Approximate values from a learned model (not first-principles results):

Formula & Space group & System & Functional & Remark & Result \\
\hline
BaCdSe$_{2}$ (barium cadmium selenide) & P1 & - & ML-r2SCAN+rVV10 & - & average linear thermal expansivity at T = 300 K 14.0 ppm/°C \\
Se-Ge-Si-As glass (17 at.% Ge, 12 at.% Si and 10 at.% As, balance Se) & - & - & ML-r2SCAN+D3 & a learned potential made the glass & estimated E$_{gap}$ (excl. tail states) 1.82 eV \\
C$_{7}$H$_{10}$CuO$_{10}$ & P$\bar{1}$ & - & ML-r2SCAN+rVV10 & - & m$_{e}$* 15.3 m_e \\
vanadium(110) bonded to tantalum pentoxide (111) & - & - & ML-r2SCAN+rVV10 & this method failed a lab check & work of separation (WoS) 2.73 J m-2 \\
LiLaTe$_{2}$ (lithium lanthanum telluride) & R$\bar{3}$m & - & ML-r2SCAN+rVV10 & - & G-modulus 17.0 GPa \\
YTaC2 & R-3m & (10-14) surface & ML-RPBE & - & RPBE adsorption energy of O -0.40 eV \\
a-La$_{0.7}$Be$_{0.3}$O$_{1.35}$/Ga$_{2}$AsP heterojunction & - & - & ML-r2SCAN with hybrid band edges & a learned potential made the glass; this method failed a lab check & conduction band offset ΔE$_{c}$ (positive if lower in the semiconductor) 1.73 eV \\
Si-B-P glass (19 at.% B and 15 at.% P, balance Si) & - & - & ML-r²SCAN & a learned potential made the glass & energy of formation from the elements 0.15 eV/atom \\
Ir$_{6}$Ni$_{3}$Rb$_{2}$S$_{9}$Se$_{4}$ & C2/m & - & ML-HSE & - & estimated E$_{g}$ 1.47 eV \\
ZrO2 & Pca21 & Ca on Zr's site, in the growth that favours it most & ML-r2SCAN with HSE06 band edges & further charges may be stable & formation energy for E$_{F}$ in the middle of the band gap 0.13 eV \\
BaMg$_{2}$As$_{2}$ (barium magnesium arsenide) & P$\bar{3}$m1 & neutral barium vacancy defect, Ba-rich chemical potentials & ML-r²SCAN & - & ΔE$_{f}$ 5.17 eV \\
Ti2Re4Ir3Pt3W4 & P-6m2 & - & ML-r²SCAN & - & plasma energy ħω_p 3.35 eV \\
crystalline CrZrN$_{2}$/a-HfO$_{2}$, with 7 O/nm² at the interface & - & - & ML-r²SCAN & a learned potential made the glass & rigid work of separation 3.80 J m-2 \\
I-42m Cu2CdSnTe4(101) on P3121 GaPO4(0001) & - & - & ML-r2SCAN+rVV10 & this method failed a lab check & work of interfacial separation 1.10 J m-2 \\
amorphous B74Pt21P5 oxide & - & - & ML-r²SCAN & a learned potential made the glass & static dielectric constant ε$_{0}$ 5.20 \\
Si$_{24.8}$Al$_{12.2}$O$_{53.6}$N$_{9.5}$ glass & - & - & ML-r²SCAN & a learned potential made the glass & static dielectric constant ε$_{0}$ 5.69 \\
magnesium germanide (Mg$_{2}$Ge) & Fm$\bar{3}$m & aluminum atom occupying a magnesium lattice site & ML-HSE & further charges may be stable & (1+/0) donor level above the valence band 0.50 eV \\
Ba$_{3}$In$_{2}$O$_{6}$ (barium indium oxide) & I4/mmm & magnesium atom occupying an indium lattice site, under the most favorable growth conditions for the defect & ML-r2SCAN with HSE06 band edges & further charges may be stable & formation energy for E$_{F}$ in the middle of the band gap 0.55 eV \\
Cl$_{2}$I$_{2}$Nb(105) & Immm & - & ML-r2SCAN+rVV10 & - & γ$_{surf}$ 0.17 J m-2 \\
BiBeF$_{6}$ (bismuth beryllium fluoride) & Pc & - & ML-r²SCAN & - & G-modulus 13.9 GPa \\
SrPdF$_{6}$ (strontium palladium fluoride) & R$\bar{3}$ & pair of Sr_Pd and Pd_Sr antisite defects, charge: 0 & ML-r²SCAN & - & energy required to interchange two atoms on nearby lattice sites 4.75 eV \\
(Pb,Mg)O$_{x}$-inserted amorphous SiO$_{2}$/HfO$_{2}$ (inserted cations: 75% Pb, 25% Mg) & - & - & ML-r²SCAN & a learned potential made the glass; this method failed a lab check; the HfO2 is largely crystalline & change in threshold voltage -0.817 V \\
Ta$_{32.6}$Mg$_{5.3}$O$_{12.4}$N$_{49.6}$ glass & - & - & ML-r2SCAN+rVV10 & a learned potential made the glass & energy of formation from the elements -1.67 eV/atom \\
amorphous Se31Si21Ge24Te24 & - & - & ML-r2SCAN+D3 & a learned potential made the glass & form. energy -0.07 eV/atom \\
YAu–AlGaN$_{2}$(0001) interface & - & - & ML-r2SCAN with HSE06 band edges & this method failed a lab check & Φ$_{Bn}$ 1.65 eV \\
amorphous Hf77Sr13Y10 oxide & - & - & ML-r²SCAN & a learned potential made the glass & static dielectric constant ε$_{0}$ 17.9 \\
GaN/In0.0625Al0.75Ga0.1875N on Al0.625Ga0.375N(0001) & - & - & ML-HSE06 + spin-orbit coupling & this method failed a lab check & valence band offset ΔE$_{v}$ (positive if lower in the second layer) 0.52 eV \\
Cd$_{4}$Sb$_{16}$SeTe$_{3}$Y$_{16}$(100) & Pmmn & - & ML-r²SCAN & - & ΔE_H$_{2}$O* (r2SCAN) -0.98 eV \\
Sr-Ag-In compound Sr$_{3}$Ag$_{4}$In$_{4}$ & I$\bar{4}$3m & - & ML-r²SCAN & - & plasma energy ħω_p 3.14 eV \\
Li$_{2}$ThP$_{2}$ (lithium thorium phosphide) & P$\bar{3}$m1 & - & ML-HSE & - & ε$_{inf}$ 8.9 \\
Al$_{0.9375}$Ga$_{0.0625}$Sb/Al$_{0.875}$Ga$_{0.125}$As$_{0.3125}$Sb$_{0.6875}$ interface on a (110) Al$_{0.6875}$Ga$_{0.3125}$Sb substrate & - & - & ML-HSE06 + spin-orbit coupling & this method failed a lab check & valence band offset ΔE$_{v}$ (positive if lower in the second layer) 0.05 eV \\
β-In$_{0.5}$Ga$_{1.5}$O$_{3}$/β-Al$_{0.5}$Ga$_{1.5}$O$_{3}$ interface on a (010) β-Al$_{0.25}$In$_{0.5}$Ga$_{1.25}$O$_{3}$ substrate & - & - & an ML model of a dielectric-dependent hybrid + spin-orbit coupling & this method failed a lab check & conduction band offset ΔE$_{c}$ (positive if lower in the first layer) 0.76 eV \\